# Neural-network predictions for known or invented materials (not calculations)

The (30-34) surface of La5Sn3P (P6_3/mcm) was studied in ML-r2SCAN, where its surface energy γ equals 0.91 J/m2.
the Au(100)/PtS2 monolayer junction was studied in ML-r²SCAN+rVV10 with HSE06 band edges (remark: this method failed a lab check), where its Schottky barrier Φn equals 0.91 eV.
Within ML-r²SCAN+rVV10, the Tl(0001)/PtSe2 monolayer junction is found to have an energy per unit area to separate the interface into unrelaxed slabs of 0.59 J/m2.
The (130) surface of Y3GeS2 (Immm) was studied in ML-r2SCAN, where its work function φ equals 2.84 eV.
The (010) surface of CsPO3NH3 (P2_1/c) (from the bulk band edges) was studied in ML-HSE06, where its VBM depth below vacuum equals 6.97 eV.
C2HCl5 (P21/c) was studied in ML-r²SCAN+rVV10, where its CBM effective mass equals 3.0 m₀.
ordered Sr0.75Ca0.25Ti2GeO6 (Pmn2_1) was studied in ML-r2SCAN, where its isotopically pure average lattice thermal conductivity at room temperature (r2SCAN, BTE) equals 2.62 W m⁻¹ K⁻¹.
Within ML-r2SCAN, Ba6Ca6Cd4Ag3Pd2N5 (I4/mmm) is found to have a modulus of elasticity in shear of 23.1 GPa.
Within ML-r2SCAN, Ag3Bi10Pt15Au2 (Cm) is found to have a modulus of elasticity in shear of 27.6 GPa.
Within ML-r2SCAN, hafnium yttrium aluminum oxide glass (Hf0.56Y0.32Al0.12O1.78) (remark: a learned potential made the glass) is found to have a zero-frequency dielectric constant of 18.1.
Cs6LuCuP2Se10 (C222) was studied in ML-r²SCAN, without spin-orbit coupling, over all directions, where its CBM effective mass equals 1.06 m₀.
the Au(111)/SnSe monolayer junction was studied in ML-r²SCAN+rVV10 with HSE06 band edges (remark: this method failed a lab check), where its Schottky barrier Φn equals 1.02 eV.
Within ML-r2SCAN, Sr2MgTaO6 (Fm-3m) is found to have a B0 of 142 GPa.
The (100) surface of Y2TiS5 (Pbam) was studied in ML-r²SCAN+rVV10, where its surface energy γ equals 0.73 J/m2.
Within ML-r2SCAN, the (10-11) surface of Ba2Sc2O5 (P-3) is found to have a VBM depth below vacuum of 4.25 eV.
Within ML-r²SCAN+rVV10, lanthanum magnesium oxide glass (La0.98Mg0.02O1.49) (remark: a learned potential made the glass) is found to have a formation energy of -3.63 eV/atom.